Estimates, from a fitted model

For each compound: ML-estimated highest zone-center phonon frequency [THz]; ML-estimated bulk modulus [GPa]; ML-estimated enthalpy of formation [eV/atom]; ML-estimated thermal conductivity [W m⁻¹ K⁻¹]; ML-estimated melting point T_m [kelvin]
K4O6 is 28 30.9 -1.09 1.7 740
Cu0.85Tl0.15Te2Cl is 6.9 29.4 -0.35 0.78 680
ScAuO3 is 20 155 -2.01 6.5 1600
BaZr0.95Ti0.05Si3O9 is 33 112 -3.35 2.7 1900
SnTe2Cl is 6.5 26.0 -0.44 0.8 710
K3Ba3La3TiS11 is 11 36.7 -2.13 0.8 1500
CuSeO4 is 28 54 -0.82 3.1 850
GdZnO3 is 18 153 -2.73 3.7 1800